Wherever a method is named below, the value is a machine-learned estimate of what it would give, not a calculation or measurement. Some random noise has been added.

Evaluating the binding energy (positive if they attract) (between neutral defects) for a pair made of a substitutional Na impurity and a Ta interstitial defect in Ge with estimated HSE gives 2.1 eV.
Entry for the first-neighbour pair formed by the Cu adatom and one Pt atom in place of a host Te atom in 1L-MoTe₂: estimated HSE pair binding energy (energy of the isolated neutral defects minus that of the neutral pair) = 1.1 eV.
For the dopant segregation energy (positive if the dopant prefers the semiconductor interior to every interface site) for the C interstitial at the platinum silicide (MnP type)/germanium(111) interface (remark: an idealized interface), the estimated r²SCAN value is -1.9 eV.
Within the estimated HSE approximation, the binding energy (positive if they attract) (between neutral defects) for Re on W's site next to Se on S's site in 2H-WS2 (P63/mmc) takes the value about 0.35 eV.
Using estimated r²SCAN+rVV10, we find that the work of separation after relaxation for the iridium(111)/lanthanum phosphate (001) interface after the addition of 0.29 ML of Mg (remark: this method failed a lab check: a work of adhesion's change between two substrates) is 1.44 J m⁻².
When the nickel(001)/TiO2-ended barium titanate (001) stack with a sheet density of 2.5e14 B atoms per cm² between the layers (remark: not checked against measurements) is treated with estimated r²SCAN, the work of separation (relaxed separated slabs minus the joined interface, per unit area, with the impurity on its preferred side) is about 1.6 J m⁻².
As for the palladium(001)/C-ended tungsten carbide (0001) stack with 3.4e14 atoms/cm² of O between the layers (remark: this method has passed no lab check, and failed one on pairs that react), the relaxed work of separation with estimated r²SCAN+rVV10 comes out at about 2.95 J m⁻².
Checked the estimated HSE E_b (neutral pair from neutral constituents, > 0 is attractive) for the Au–As complex (Au_{i}–As_{Sb}) in zinc-blende gallium antimonide (F-43m) and got 0.3 eV.
